Properties predicted by machine learning for real and hypothetical materials (not simulated directly)

cubic CoCuBe6 [#225] by ML-DFT (r2SCAN) -> ΔHf -0.08 eV per atom
amorphous SiO2/HfO2 with a mixed-oxide dipole layer (75% Bi, 25% Dy) by ML-DFT (r2SCAN) (remark: a learned potential made the glass; this method failed a lab check; the HfO2 is largely crystalline) -> threshold voltage shift -0.648 V
CuZn(110)–ML BiOCl interface by ML-r2SCAN+rVV10 with HSE06 band edges (remark: this method failed a lab check) -> Schottky barrier to the conduction band -0.12 eV
Cm AlGa3N4(010) [wurtzite (11-20)]/Pna2_1 CdP2(110) junction by ML-r2SCAN+rVV10 with HSE06 band edges -> valence band step from CdP2 to AlGa3N4 -1.29 eV
C2/m As2Te3(001) covered by Im-3m Ta(110) by ML-r2SCAN+rVV10 with HSE06 band edges (remark: this method failed a lab check) -> Schottky barrier to the conduction band 0.10 eV
tetragonal ZrZn11 [#141] by ML-DFT (r2SCAN) -> shear modulus G 61 GPa
hexagonal Zn13Nb12N11(0001) slab [#187] by ML-DFT (r2SCAN) -> O adsorption energy (r2SCAN) -0.36 eV
non-crystalline Si0.42Y0.31Sc0.27O1.223N0.325 by an ML model of a learned potential -> density 3.84 g/cm3